Estimates for ideal, clean interfaces

According to ML-r²SCAN+rVV10, ErSb(100)/tetragonal GeO$_{2}$(100) (remark: this method failed a lab check: work of separation) has a work of separation of 1.07 J/m².
At the ML-r²SCAN+rVV10 level, VN(100)/PtAs$_{2}$(110) (remark: this method failed a lab check: work of separation) shows a work of separation of 1.33 J/m².
At the ML-r²SCAN+rVV10 level, Hf$_{3}$Al$_{3}$C$_{5}$(0001)/SrMg$_{2}$Bi$_{2}$(0001) (remark: this method failed a lab check: work of separation) shows a work of separation of 1.43 J/m².
According to ML-r²SCAN+rVV10, Sr$_{3}$SnO(110)/Ni$_{2}$Si(100) has a work of separation of 1.84 J/m².
According to ML-r²SCAN+rVV10, Pm-3m NbO(110) on R-3m SrZrN2(10-14) (remark: this method failed a lab check: work of separation) has a work of separation of 1.48 J/m².
According to ML-r²SCAN+rVV10, Sc$_{3}$InN(110)/VH$_{2}$(111) has a work of separation of 1.79 J/m².
According to ML-r²SCAN+rVV10, hexagonal Co(0001)/YScO$_{3}$(100) (remark: this method failed a lab check: work of separation) has a work of separation of 1.49 J/m².
At the ML-r²SCAN+rVV10 level, Au(001) on Ti-ended Ti5Si3(10−11) (Mn5Si3 structure) (remark: this method has passed no lab check, and failed one on pairs that react) shows a work of separation of 3.66 J/m².
According to ML-r²SCAN+rVV10, fcc Co(110)/Mo$_{5}$Ge$_{3}$(110) has a work of separation of 4.53 J/m².
At the ML-r²SCAN+rVV10 level, I4/mcm Hf2Si(211) on P-3m1 Ac2O3(0001) (remark: this method failed a lab check: work of separation) shows a work of separation of 1.65 J/m².
At the ML-r²SCAN+rVV10 level, ThN(111)/Pd$_{3}$Sn(111) shows a work of separation of 3.63 J/m².
At the ML-r²SCAN+rVV10 level, Mo(110)/LaMg$_{3}$(111) shows a work of separation of 2.74 J/m².